Estimates for ideal, clean interfaces

formula	functional	remark	work of separation [J/m²]
cubic niobium monoxide (100) on a tetragonal dimolybdenum nitride (001) substrate	surrogate r²SCAN+rVV10	-	5.1
hexagonal close-packed osmium(10-10) on a trigonal Co2AlSi2(0001) substrate	surrogate r²SCAN+rVV10	-	4.4
P4/mmm PdHg(110) on Pmmn Cu3Ge(001)	surrogate r²SCAN+rVV10	-	2
orthorhombic diniobium carbide (100) on a hexagonal Ru2B3(10-10) substrate	surrogate r²SCAN+rVV10	-	4
Pnma BaCl2(001) on P63mc BeO(0001)A	surrogate r²SCAN+rVV10	-	0.6
trigonal nickel ditelluride (0001) on a hexagonal holmium(0001) substrate	surrogate r²SCAN+rVV10	-	2.5
hexagonal CaAgAs(10-10) on a trigonal MgAl2C2(0001) substrate	surrogate r²SCAN+rVV10	-	1.3
monoclinic Ni3Sn4(100) on a trigonal thulium oxysulfide (0001) substrate	surrogate r²SCAN+rVV10	this method failed a lab check: work of separation	1.3
trigonal praseodymium oxysulfide (0001) on an orthorhombic barium zinc oxysulfide (011) substrate	surrogate r²SCAN+rVV10	-	0.8
cubic niobium-germanium(110) on a cubic perovskite rubidium calcium fluoride (110) substrate	surrogate r²SCAN+rVV10	this method failed a lab check: work of separation	1
tetragonal Hf3Si2(110) on a monoclinic titanium monoxide (201) substrate	surrogate r²SCAN+rVV10	-	3.2
cubic cobalt disilicide (110) on a cubic PdCu3(111) substrate	surrogate r²SCAN+rVV10	-	3.4
tetragonal Hf3Ge2(100) on a cubic Nb3Al2C(100) substrate	surrogate r²SCAN+rVV10	-	4.7
monoclinic niobium diantimonide (20-1) on a hexagonal gallium(II) sulfide (0001) substrate	surrogate r²SCAN+rVV10	this method failed a lab check: work of separation	0.2
B2 NdCd(111) on an orthorhombic yttrium orthoferrite (110) substrate	surrogate r²SCAN+rVV10	this method failed a lab check: work of separation	2.6
cubic TiRu(110) on a cubic Pd13Te3(100) substrate	surrogate r²SCAN+rVV10	-	4